Estimated by a model fitted to DFT

| Crystal | Theory | Remark | Work of separation W_sep [J/m2] |
|---|---|---|---|
| AlTi₄N₃(0001) on a niobium-tin(110) substrate | ML-r²SCAN+rVV10 | - | 4.07 |
| Ti₃AlN(100) on a Ba₂ZrS₄(001) substrate | ML-r²SCAN+rVV10 | this method failed a lab check: work of separation | 1.33 |
| sodium(110) on an YAg(100) substrate | ML-r²SCAN+rVV10 | - | 1.25 |
| Nb₃Si₂(100) on a LaZn(110) substrate | ML-r²SCAN+rVV10 | - | 2.87 |
| C2/m Ti8Se3(001) on Pm-3m PrMg(110) | ML-r²SCAN+rVV10 | - | 2.13 |
| trinickel boride (001) on a CuAu(110) substrate | ML-r²SCAN+rVV10 | - | 3.41 |
| Fd-3m MgIn2S4(100) on I-42m Cu2HgGeS4(001) | ML-r²SCAN+rVV10 | - | 0.46 |
| Ta₄N₅(001) on a Mo₃Al₂C(100) substrate | ML-r²SCAN+rVV10 | - | 3.78 |
| R-3m CsICl2(10-11) on Pnma YF3(010) | ML-r²SCAN+rVV10 | - | 0.2 |
| P63/mmc Os(10-10) on Pnma YF3(010) | ML-r²SCAN+rVV10 | this method failed a lab check: work of separation | 0.47 |
| rhombohedral molybdenum disulfide (0001) on an aluminum antimonide (111)B substrate | ML-r²SCAN+rVV10 | - | 0.27 |
| chromium(110) on dimolybdenum nitride (100) | ML-r²SCAN+rVV10 | this method has passed no lab check, and failed one on pairs that react | 3.94 |
| CuZn(110) on SrHfO3(001) (orthorhombic perovskite structure) | ML-r²SCAN+rVV10 | this method failed a lab check: a work of adhesion's change between two substrates | 1.06 |
| I4/m Zr5Te4(110) on R-3m TlBiS2(01-12) | ML-r²SCAN+rVV10 | this method failed a lab check: work of separation | 0.67 |
| vanadium nitride (100) on a LuMg(111) substrate | ML-r²SCAN+rVV10 | - | 2.01 |
| tungsten mononitride (10-10) on a zinc gallium selenide (001) substrate | ML-r²SCAN+rVV10 | this method failed a lab check: work of separation | 0.67 |
| indium niobate (010) on a CaIn₂P₂(0001) substrate | ML-r²SCAN+rVV10 | - | 1.67 |
| Im-3m Cs(100) on R-3m CuFeO2(01-12) | ML-r²SCAN+rVV10 | this method failed a lab check: work of separation | 0.76 |
| Nb₂AlC(0001) on a barium molybdate (001) substrate | ML-r²SCAN+rVV10 | this method failed a lab check: work of separation | 2.06 |
| Pt(111) on MoSi2(101) (molybdenum disilicide structure) | ML-r²SCAN+rVV10 | this method has passed no lab check, and failed one on pairs that react | 4.53 |
| YPt₃(100) on a tantalum disilicide (0001) substrate | ML-r²SCAN+rVV10 | - | 4.85 |
| P-6m2 MoC(10-10) on Fm-3m ThN(100) | ML-r²SCAN+rVV10 | - | 3.24 |
| dihafnium silicide (101) on a VNi₃(101) substrate | ML-r²SCAN+rVV10 | - | 4.86 |
| scandium digermanide (010) on a NaInS₂(10-14) substrate | ML-r²SCAN+rVV10 | this method failed a lab check: work of separation | 1.53 |